In place of calculations or measurements, all entries below give a machine-learned model's estimate of what the named method would yield. Some random noise has been added.

What does ML-estimated HSE06 give for the incremental interstitial binding energy of the defect in Si made by adding a single tantalum interstitial to a dopant-vacancy complex of composition InV (remark: all defects neutral)? about 2.6 eV.
When Pt on Ge's site next to interstitial Nb in zinc-blende SiGe (F-43m, an ordered alloy) is treated with ML-estimated HSE06, the Eb (neutral pair from neutral constituents, > 0 is attractive) is 2.1 eV.
We consider Cr on Si's site next to Cu on Ge's site in zinc-blende SiGe (F-43m, an ordered alloy), for which the ML-estimated HSE06 binding energy E_b for neutral pair from neutral constituents (positive = bound) is about 0.59 eV.
For the pairing energy for neutral defects (energy released on pairing) of the complex formed by a Hf-for-Ge substitution and a Ta-for-Si substitution in zinc-blende GeSi (F-43m, an ordered alloy), ML-estimated HSE06 yields 2.25 eV.
The pair binding energy (neutral pair from neutral constituents, isolated defects minus complex) obtained with ML-estimated HSE06 for the chlorine–zirconium complex (Cl_{Si}–Zrᵢ) in diamond cubic Si is 2.4 eV.
